Surrogate-model predictions for possibly hypothetical materials (not simulated directly)

| formula | symmetry | functional | result |
|---|---|---|---|
| RbCrPuI6 | #149 | ML-r²SCAN+U+rVV10 | hole mass 8.9 m_e |
| TbDyRh2O6 | #15 | ML-r²SCAN+U | hole mass 3.06 m_e |
| TiPb3C2O9 | P21/m | ML-r²SCAN, averaged at 300 K, over all directions | mean hole mass 2.09 mₑ |
| CaHg2P2 | #164 | ML-r2SCAN | hole mass 0.313 m_e |
| Sr4N2HCl | #166 | ML-r2SCAN | hole mass 16.3 m_e |
| Ba3WO6 | #225 | an ML model of a calculation of effective masses (r²SCAN on HSE06's structure, without spin-orbit coupling) | mean hole mass 3.18 mₑ |
| Cs2TiOF4 | #63 | ML-r2SCAN | hole mass 12.8 m_e |
| CdLuSe2Cl | P21/c | ML-r²SCAN+rVV10, without spin-orbit coupling, averaged at 300 K, over all directions | mean hole mass 0.88 mₑ |
| Mn2ZrF8 | C2/m | ML-r²SCAN+U | hole mass 17.2 m_e |
| In2Ag6I3Br9 | P2 | ML-r²SCAN+rVV10 | hole mass 1.76 m_e |
| K2NiPuO6 | #139 | ML-r²SCAN+U | hole mass 1.98 m_e |
| Ca3Sc2(SeO3)6 | #167 | ML-r2SCAN | hole mass 11.7 m_e |
| MoGeWO6 | #102 | ML-r²SCAN+U | hole mass 3.3 m_e |
| BaY4Se8 | C2/m | ML-r2SCAN | hole mass 1.11 m_e |
| U2PaB27H12Br24 | #2 | ML-r2SCAN | hole mass 28.8 m_e |
| Hf2Zr3SnO12 | #119 | ML-r²SCAN+rVV10, averaged at 300 K | mean hole mass 2.49 mₑ |
| CsScAs2TeS6 | #5 | ML-r²SCAN+rVV10 | hole mass 1.63 m_e |
| MgPuBr6 | #12 | ML-r²SCAN+rVV10 | hole mass 2.30 m_e |
| CsAgAs2Pt2O10 | #146 | ML-r2SCAN | hole mass 8.1 m_e |
| In2Cu2Hg2Sb2S9 | Cmc21 | ML-r2SCAN | hole mass 1.68 m_e |
| Ca2Mn(SbO3)2 | #2 | ML-r²SCAN+U | hole mass 4.9 m_e |
| Na2Sr3P4 | #14 | ML-r²SCAN+rVV10 | hole mass 1.06 m_e |
| SrSb2 | #7 | ML-r²SCAN+rVV10 | hole mass 0.57 m_e |
| LaBiFe6(SmO3)8 | #3 | ML-r²SCAN+U | hole mass 2.07 m_e |